Estimated by a model fitted to DFT

When a single C atom replacing N paired with Y occupying one B site at nearest-neighbour distance in bulk hexagonal BN is calculated with ML-estimated HSE06 (remark: shallow levels aren't counted), the +2/+1 transition level relative to the CBM (downward) is 5.26 eV.
We ran ML-estimated HSE06 on an extra, interstitial Li atom beside a S atom occupying an O site in anatase (TiO2) (remark: shallow levels aren't counted) and found that its charge transition level (+7/+5) below the conduction band minimum is 1.95 eV.
We ran ML-predicted HSE06 on N replacing an O atom next to a Sc_Sn substitution in rutile SnO2 (remark: shallow levels aren't counted) and found that its +2/-1 transition level relative to the CBM (downward) is 1.36 eV.
We ran ML-estimated HSE06 on an As atom occupying a C site next to a Cl interstitial in cubic diamond (C) (remark: shallow levels aren't counted) and found that its 0/-1 transition level relative to the CBM (downward) is 0.2 eV.
When a vacancy on the Ga sublattice and Li on the Ga sublattice side by side in β-Ga2O3 is calculated with ML-predicted HSE06 (remark: shallow levels aren't counted), the -2/-3 level below the conduction band minimum is 1.87 eV.
We ran estimated HSE06 on the O_i defect adjacent to an extra Be atom between lattice sites in beta-Si3N4 (remark: shallow levels aren't counted) and found that its distance of the +2/+1 level below the conduction band is 4.98 eV.
When interstitial Cl immediately neighbouring Ge at a site normally held by Zr in monoclinic ZrO2 (space group P21/c) is calculated with estimated HSE06 (remark: shallow levels aren't counted), the E_C − ε(-1/-2) is 1.23 eV.
When a complex of substitutional Mn on the Ca site and a single F vacancy at nearest-neighbour separation in fluorite CaF2 is calculated with estimated HSE06 (remark: shallow levels aren't counted), the CBM-referenced depth of ε(0/-1) is 1.45 eV.
We ran ML-estimated HSE06 on Sn substituting for Mo next to interstitial H in molybdenite (MoS2) (space group P63/mmc) (remark: shallow levels aren't counted) and found that its depth of the 0/-1 level below the CBM is 1.38 eV.
When the O monovacancy and an extra Hf atom between lattice sites side by side in monoclinic HfO2 (space group P21/c) is calculated with surrogate HSE06 (remark: shallow levels aren't counted), the +2/+1 level below the conduction band minimum is 1.37 eV.